Estimates, from a fitted model

> what's the room-temperature ML-estimated enthalpy of formation from the elements of LiCaCNO₆?
-1.64 eV/atom
> what's the room-temperature ML-estimated unit-cell parameter a of Na3Sr3HoAs4 (P63mc)?
8.48 Å
> what's the room-temperature ML-estimated electrical resistivity of monoclinic Gd₂Mo₂Rh₃ (space group No. 12)?
23.1 μΩ·cm
> what's the room-temperature ML-estimated E_g of K₁.₉₆Li₀.₀₄CrO₄?
2.81 electron-volts
> what's the room-temperature ML-estimated E_g of CeCr₃S₆?
0.54 electron-volts
> what's the room-temperature ML-estimated highest Γ-point phonon frequency of CsZnCl3?
297 cm-1
> what's the room-temperature ML-estimated E_g of Ba₃LiNbO₆?
3.94 electron-volts
> what's the room-temperature ML-estimated melting point of Cu₂Ca?
1100 kelvin
> what's the room-temperature ML-estimated unit-cell parameter a of Zr2Al0.09Sn0.91C (P63/mmc)?
3.437 Å
> what's the room-temperature ML-estimated C_44 of NbCoRh?
111 GPa
> what's the room-temperature ML-estimated hardness of Hf2TaC3?
22.7 GPa
> what's the room-temperature ML-estimated bulk modulus of Lu₂GeO₅?
106 GPa